Estimates from a network trained on simulations.

[ML-r2SCAN meta-GGA] orthorhombic CaRh2O4 (Pnma, No. 62): maximum polar-mode LO frequency ω_LO = 675 cm⁻¹
[ML-r²SCAN+rVV10] tetragonal Sr2Ca2Sb2O (I4/mmm, No. 139), absolute temperature 300 K: constant-volume volumetric heat capacity ρc_v = 1.4 MJ/(m³ K)